EuBi3 (space group Pm-3m), Bi and Eu on each other's sites, charge: 0 by ML-r2SCAN+rVV10 => formation energy of a close antisite pair 2.3 eV
Mn6Al5Ir5Pd4 (space group P1), Al–Mn antisite pair, charge: 0 by ML-DFT (r2SCAN) => formation energy of a close antisite pair 0.0 eV
Ga2Cu6B4RuO17 (space group Pnma), Ga–Ru antisite pair, charge: 0 by ML-DFT (r2SCAN) => formation energy of a close antisite pair 0.5 eV
CaSiO3 (space group C2/c), Si–Ca antisite pair, charge: 0 by ML-DFT (r2SCAN) => formation energy of a close antisite pair 5.0 eV
NbAl3V2Ge3O15 (space group P-1), V and Ge on each other's sites, charge: 0 by ML-DFT (r2SCAN) => formation energy of a close antisite pair 0.4 eV
Ca6BiAl(BO3)6 (space group Pa-3), Bi and Ca on each other's sites, charge: 0 by ML-DFT (r2SCAN) => formation energy of a close antisite pair 0.8 eV
Cu2GeTe3 (space group C2/m), Cu and Ge on each other's sites, charge: 0 by ML-r2SCAN+rVV10 => formation energy of a close antisite pair 1.0 eV
Zr8PdO8 (space group Fm-3m), Zr–Pd antisite pair, charge: 0 by ML-DFT (r2SCAN) => formation energy of a close antisite pair 4.0 eV
Er(OH)Se (space group C2/m), H and Er on each other's sites, charge: 0 by ML-DFT (r2SCAN) => formation energy of a close antisite pair 4.3 eV
SrPt3Al2 (space group P6/mmm), Al–Pt antisite pair, charge: 0 by ML-DFT (r2SCAN) => formation energy of a close antisite pair 2.3 eV
MgW4O8 (space group P-1), Mg–W antisite pair, charge: 0 by ML-r2SCAN+U => formation energy of a close antisite pair 1.8 eV
Y2BiS2 (space group I4/mmm), Bi–Y antisite pair, charge: 0 by ML-DFT (r2SCAN) => formation energy of a close antisite pair 5.7 eV
Ir2O3F (space group P321), O–F antisite pair, charge: 0 by ML-DFT (r2SCAN) => formation energy of a close antisite pair 0.3 eV
InCu2 (space group Fd-3m), Cu–In antisite pair, charge: 0 by ML-DFT (r2SCAN) => formation energy of a close antisite pair 1.2 eV
Nd11Y5O24 (space group C2), Nd and Y on each other's sites, charge: 0 by ML-DFT (r2SCAN) => formation energy of a close antisite pair -0.1 eV
BiS (space group P-3m1), Bi–S antisite pair, charge: 0 by ML-r2SCAN+rVV10 => formation energy of a close antisite pair 0.1 eV